Surrogate-model predictions for possibly hypothetical materials (not first-principles results).

solid solution of chromium in tungsten at a temperature of 800 K
functional: ML-r2SCAN meta-GGA
free energy change per solute atom on segregation from the bulk to grain boundaries: -0.6 eV

ZrSc3InSe8 (space group Cmm2)
functional: ML-r2SCAN meta-GGA
valence-band hole effective mass: 0.6 m_e